{"compound": "IrPuMgO6", "space_group": "P-31c, No. 163", "system": "temp. 300 K", "method": "ML-r²SCAN", "median lifetime (heat carriers) [ps]": 15}
{"compound": "SnGaAsSe", "space_group": "R3m, No. 160", "method": "ML-r2SCAN+rVV10", "formation energy with spin-orbit coupling [eV/atom]": -0.3}
{"compound": "Zn3Y2Ba2", "space_group": "R-3m, No. 166", "method": "ML-r²SCAN", "elastic constant (C13) [GPa]": 16}
{"compound": "Re2SeCl12", "space_group": "P2_1/m, No. 11", "method": "ML-r2SCAN+rVV10", "mean field temperature [K]": 119}